Machine-learning estimates, not calculations

ML-predicted r2SCAN+rVV10 gives Tc(10-10) (P6_3/mmc)/Cu3Sn(021) (Pmmn) a work of separation W_sep of 4 J/m².
ML-predicted r2SCAN+rVV10 predicts that R-3m PdCoO2(01-15) on Cmcm NbB(010) has a work of separation W_sep of 4.25 J/m².
ML-predicted r2SCAN+rVV10 predicts that Pt3Sn(111) on Ga-ended Ti2GaC(0001) (211 MAX structure) (remark: this method has passed no lab check, and failed one on pairs that react) has a work of separation W_sep of 3.24 J/m².
ML-predicted r2SCAN+rVV10 predicts that R-3m PdCoO2(01-12) on P21/m ZrTe3(001) has a work of separation W_sep of 0.75 J/m².
ML-predicted r2SCAN+rVV10 gives Bi2Ru2O7(110) (Fd-3m)/LaPd3(110) (Pm-3m) a work of separation W_sep of 2.4 J/m².
ML-predicted r2SCAN+rVV10 gives SrCuAs(0001) (P6_3/mmc)/InGaZnO4(11-20) (R3m) a work of separation W_sep of 1.19 J/m².
ML-predicted r2SCAN+rVV10 gives YMg(100) (Pm-3m)/WC(10-10) (P-6m2) a work of separation W_sep of 3.79 J/m².
ML-predicted r2SCAN+rVV10 predicts that V(110) on MoN-ended MoN(11−20) (δ-MoN structure) (remark: this method has passed no lab check, and failed one on pairs that react) has a work of separation W_sep of 5.26 J/m².
ML-predicted r2SCAN+rVV10 predicts that Nb5Te4(110) (I4/m)/Cr(100) (Im-3m) has a work of separation W_sep of 1.66 J/m².
ML-predicted r2SCAN+rVV10 predicts that TaNi2(001) (I4/mmm)/NaCl(110) (Fm-3m) (remark: this method failed a lab check: work of separation) has a work of separation W_sep of 0.68 J/m².
ML-predicted r2SCAN+rVV10 gives HfH2(101) (I4/mmm)/TmAu(100) (Pm-3m) a work of separation W_sep of 2.23 J/m².
ML-predicted r2SCAN+rVV10 predicts that P-62m Pt2Ge(10-10) on C2/c MgGeO3(110) (remark: this method failed a lab check: work of separation) has a work of separation W_sep of 0.86 J/m².
ML-predicted r2SCAN+rVV10 predicts that Pt(100) (Fm-3m)/InP(111)B (F-43m) (remark: this method failed a lab check: work of separation) has a work of separation W_sep of 3.35 J/m².
ML-predicted r2SCAN+rVV10 predicts that Pt(111) on BeO(10−10) (wurtzite structure) (remark: this method failed a lab check: a work of adhesion's change between two substrates) has a work of separation W_sep of 0.81 J/m².
ML-predicted r2SCAN+rVV10 gives TaSi2(10-11) (P6_422)/VNi3(001) (I4/mmm) a work of separation W_sep of 4.79 J/m².
ML-predicted r2SCAN+rVV10 gives CoGa(110) (Pm-3m)/Pt3Ge2(100) (Pnma) a work of separation W_sep of 2.98 J/m².
ML-predicted r2SCAN+rVV10 gives CoF2(100) (P4_2/mnm)/Si(111) (Fd-3m) a work of separation W_sep of 1.78 J/m².
ML-predicted r2SCAN+rVV10 gives ZrC(100) (Fm-3m)/SnO2(100) (P4_2/mnm) (remark: this method failed a lab check: work of separation) a work of separation W_sep of 1.52 J/m².
ML-predicted r2SCAN+rVV10 gives Ti8Se3(001) (C2/m)/TiRe(100) (Pm-3m) a work of separation W_sep of 4.83 J/m².
ML-predicted r2SCAN+rVV10 predicts that ScSb(100) (Fm-3m)/NbPd3(001) (I4/mmm) has a work of separation W_sep of 2.49 J/m².
ML-predicted r2SCAN+rVV10 predicts that R-3m CaCN2(01-12) on I-4 BAsO4(100) has a work of separation W_sep of 0.52 J/m².
ML-predicted r2SCAN+rVV10 predicts that Al(110) (Fm-3m)/InGaO3(11-20) (P6_3/mmc) (remark: this method failed a lab check: work of separation) has a work of separation W_sep of 2.25 J/m².
ML-predicted r2SCAN+rVV10 predicts that Co2B(101) (I4/mcm)/CeO2(111) (Fm-3m) (remark: this method failed a lab check: work of separation) has a work of separation W_sep of 1.87 J/m².
ML-predicted r2SCAN+rVV10 gives P-3m1 CaZn2P2(10-11) on Fd-3m Si(100) a work of separation W_sep of 1.16 J/m².
ML-predicted r2SCAN+rVV10 predicts that Ti2AlN(10-10) (P6_3/mmc)/SrBi2O4(100) (C2/m) (remark: this method failed a lab check: work of separation) has a work of separation W_sep of 0.73 J/m².
ML-predicted r2SCAN+rVV10 predicts that Ga(010) bonded to AlF3(11−20) (rhombohedral trifluoride structure) (remark: this method failed a lab check: a work of adhesion's change between two substrates) has a work of separation W_sep of 0.26 J/m².
ML-predicted r2SCAN+rVV10 gives Ni2Ge(001) (Pnma)/ScAlN2(100) (Pmc2_1) [wurtzite (11-20)] (remark: this method failed a lab check: work of separation) a work of separation W_sep of 2.16 J/m².
ML-predicted r2SCAN+rVV10 predicts that PrCd(100) (Pm-3m)/LaCuO3(01-12) (R-3c) has a work of separation W_sep of 5.9 J/m².
ML-predicted r2SCAN+rVV10 gives Ta2Se3(10-1) (P2_1/m)/Hf3Ge2(100) (P4/mbm) a work of separation W_sep of 1.5 J/m².
ML-predicted r2SCAN+rVV10 predicts that Ir4Si5(100) (P2_1/m)/In(001) (I4/mmm) has a work of separation W_sep of 1.84 J/m².
ML-predicted r2SCAN+rVV10 predicts that FeGa3(101) (P4_2/mnm)/BaBiO3(111) (C2/m) has a work of separation W_sep of 2.56 J/m².
ML-predicted r2SCAN+rVV10 predicts that P21212 Pd7Se4(010) on Immm Sr2PdO3(001) (remark: this method failed a lab check: work of separation) has a work of separation W_sep of 0.93 J/m².